Machine-learning estimates (not first-principles results)

We ran ML-r2SCAN on Ba4Mg2ScTi (Cm) and found that its reflectance R(λ$_{dip}$) is 48.6 %. When Rh$_{2}$InAl (No. 123) is calculated with ML-r²SCAN+rVV10, the interband part of Im ε(ω) at a photon energy of 3 eV is 10.3. We ran ML-r²SCAN + spin-orbit coupling on AsPSe$_{4}$ (No. 2) and found that its CB spin splitting is 0.0 meV. When interstitial O in Sr2SiO4 (Pnma) is calculated with ML-r²SCAN with HSE06 band edges (remark: further charges may be stable), the (0/−1) acceptor level below the conduction band is 2.95 eV. We ran ML-r²SCAN+U on a neutral vacant oxygen site (Va$_{\mathrm{O}}$) in Na$_{3}$Mg$_{2}$Cr$_{3}$Si$_{4}$O$_{16}$ (No. 12) and found that its total magnetic moment difference (cell with one vacancy minus perfect cell) is -0.004 μ_B. When Y$_{2}$ZrAl$_{60}$V$_{6}$ (No. 216) is calculated with ML-r2SCAN, the F$_{vib}$(50 K) is 45.4 meV atom⁻¹. When Ba3Sr4Y8HgS20 (P212121) is calculated with ML-r2SCAN, the c-axis hole effective mass is 2.35 m0. We ran ML-r²SCAN with HSE06 band edges on MoIr3 on β-Ga2O3(-201) (remark: this method failed a lab check) and found that its p-type barrier height is 3.61 eV. When BaLi$_{4}$La$_{3}$P$_{23}$ (No. 2) is calculated with ML-r2SCAN, the refractive index is 2.94. We ran ML-r2SCAN on Pt5Sn (C2/m) and found that its total DOS at the Fermi energy calculated with SOC is 0.78 per eV per atom. When KH$_{4}$F$_{5}$ (No. 88) is calculated with ML-r²SCAN shifted to the HSE06 gap, the maximum theoretical PV efficiency for a 0.5-micrometer-thick absorber (direct absorption only) is 0.0 %. We ran ML-r²SCAN+U on Hg$_{3}$NiTcO$_{6}$ (No. 2) (for T = 300 K) and found that its κ$_{L}$ at 100 nm grain size is 2.41 W/m·K.